ML estimates for known or invented materials.

Calculations on monoclinic Na3NbF8 (space group C2/c, #15) with ML-r2SCAN with spin–orbit coupling yield a r2SCAN gap with the coupling of 4.9 eV.
Calculations on trigonal AgPbInCl6 (space group P-31c, #163) with ML-r2SCAN with spin–orbit coupling yield a r2SCAN gap with the coupling of 2.5 eV.
Calculations on monoclinic (NH4)2ZnF4 (space group P2_1/c, #14) with ML-r2SCAN with spin–orbit coupling yield a r2SCAN gap with the coupling of 5.1 eV.
With ML-r2SCAN with spin–orbit coupling, we obtain for tetragonal CsBe2PtBr7 (space group P-4n2, #118) a r2SCAN gap with the coupling of 1.7 eV.
Calculations on tetragonal Rb2KZnCl5 (space group I4/mcm, #140) with ML-r2SCAN with spin–orbit coupling yield a r2SCAN gap with the coupling of 5.0 eV.
With ML-r2SCAN with spin–orbit coupling, we obtain for cubic K2Cd2Mn3F12 (space group P2_13, #198) a r2SCAN gap with the coupling of 2.3 eV.
With ML-r2SCAN with spin–orbit coupling, we obtain for triclinic C8H12Br2O (space group P-1, #2) a r2SCAN gap with the coupling of 3.9 eV.
With ML-r2SCAN with spin–orbit coupling, we obtain for trigonal Sr5Ta4O15 (space group P-3m1, #164) a r2SCAN gap with the coupling of 3.5 eV.
Calculations on triclinic P14H26MgO20Se2 (space group P-1, #2) with ML-r2SCAN with spin–orbit coupling yield a r2SCAN gap with the coupling of 4.0 eV.
With ML-r2SCAN with spin–orbit coupling, we obtain for cubic C10H16Bi2S4 (space group I-43m, #217) a r2SCAN gap with the coupling of 2.6 eV.
With ML-r2SCAN with spin–orbit coupling, we obtain for AlRhBr6 (space group R-3) a r2SCAN gap with the coupling of 1.7 eV.
With ML-r2SCAN with spin–orbit coupling, we obtain for hexagonal BaSr2Y6O12 (space group P-6, #174) a r2SCAN gap with the coupling of 3.6 eV.
With ML-r2SCAN with spin–orbit coupling, we obtain for orthorhombic BiHgVO5 (space group Pna2_1, #33) a r2SCAN gap with the coupling of 2.6 eV.
Calculations on orthorhombic Mg6TeSe2SO2 (space group Pna2_1, #33) with ML-r2SCAN with spin–orbit coupling yield a r2SCAN gap with the coupling of 2.7 eV.
Calculations on trigonal SrCa2As2 (space group P-3m1, #164) with ML-r2SCAN with spin–orbit coupling yield a r2SCAN gap with the coupling of 1.9 eV.
Calculations on trigonal Rb3AlSn2AsH3 (space group P3m1, #156) with ML-r2SCAN with spin–orbit coupling yield a r2SCAN gap with the coupling of 0.8 eV.
Calculations on triclinic K2Fe2Mo3O13 (space group P-1, #2) with ML-r2SCAN with spin–orbit coupling yield a r2SCAN gap with the coupling of 2.5 eV.
With ML-r2SCAN with spin–orbit coupling, we obtain for K5Nb(PN)8 (space group I-4) a r2SCAN gap with the coupling of 1.4 eV.
With ML-r2SCAN with spin–orbit coupling, we obtain for Ca3(AsO4)2 (space group P-3) a r2SCAN gap with the coupling of 4.7 eV.
With ML-r2SCAN with spin–orbit coupling, we obtain for rhombohedral CsNaB2I8 (space group R-3m, #166) a r2SCAN gap with the coupling of 3.1 eV.
Calculations on orthorhombic KBa5H3O5 (space group P2_12_12_1, #19) with ML-r2SCAN with spin–orbit coupling yield a r2SCAN gap with the coupling of 3.4 eV.
Calculations on LiCuCdGeSe4 (space group I-4) with ML-r2SCAN with spin–orbit coupling yield a r2SCAN gap with the coupling of 0.7 eV.
Calculations on tetragonal CsRbCdCl4 (space group I4mm, #107) with ML-r2SCAN with spin–orbit coupling yield a r2SCAN gap with the coupling of 3.8 eV.
Calculations on orthorhombic BeGeN2 (space group Pna2_1, #33) with ML-r2SCAN with spin–orbit coupling yield a r2SCAN gap with the coupling of 4.3 eV.